Crystal  Theory  Remark  Result
amorphous Si55Y35Al10 oxynitride with 37% N  ML-r2SCAN  a learned potential made the glass  predicted band gap including tail states 3.5 eV
Si₀.₅₂La₀.₃₂Al₀.₁₆O₁.₇₆ glass  ML-HSE06  a learned potential made the glass  predicted band gap including tail states 5.7 eV
SiTaAlYOxNy glass (Si:Ta:Al:Y = 35:27:19:19, O:N = 65:35)  ML-r2SCAN  a learned potential made the glass  predicted band gap including tail states 2.9 eV
amorphous Sb16As73S11  ML-r²SCAN+D3  a learned potential made the glass  predicted band gap Eg excluding band-tail states 1.2 eV
amorphous Si57Ta43 oxynitride with 24% N  ML-HSE06  a learned potential made the glass  predicted band gap including tail states 3.5 eV
amorphous Si53La31Ti16 oxynitride with 25% N  ML-r2SCAN  a learned potential made the glass  predicted band gap including tail states 2.5 eV
MgSiOxNy glass (Mg:Si = 53:47, O:N = 91:9)  ML-r2SCAN  a learned potential made the glass  predicted band gap including tail states 3.6 eV
Al₀.₅₅Ca₀.₄₅O₁.₂₇₅ glass  ML-HSE06  a learned potential made the glass  predicted band gap including tail states 4.9 eV
Si₀.₅₉La₀.₃₁Ti₀.₁O₁.₈₄₅ glass  ML-r2SCAN  a learned potential made the glass  predicted band gap including tail states 3.6 eV
Ti₀.₆₄La₀.₂₇Si₀.₀₉O₁.₈₆₅ glass  ML-r2SCAN  a learned potential made the glass  predicted band gap including tail states 3.2 eV
amorphous Ti55Sr32Si13 oxide  ML-r2SCAN  a learned potential made the glass  predicted band gap including tail states 3.3 eV
amorphous S81La19 oxynitride with 17% N  ML-HSE06  a learned potential made the glass  predicted band gap including tail states 4.5 eV
amorphous Ge13S87  ML-r²SCAN+D3  a learned potential made the glass  predicted band gap Eg excluding band-tail states 2.5 eV
Te₀.₆Si₀.₄ glass  ML-HSE06  a learned potential made the glass  predicted band gap Eg excluding band-tail states 1.8 eV
La₀.₈₄Sc₀.₀₈Ti₀.₀₈O₁.₅₄ glass  ML-HSE06  a learned potential made the glass  predicted band gap including tail states 4.7 eV
Al₀.₈La₀.₁₄Si₀.₀₆O₁.₅₃ glass  ML-r2SCAN  a learned potential made the glass  predicted band gap including tail states 4.2 eV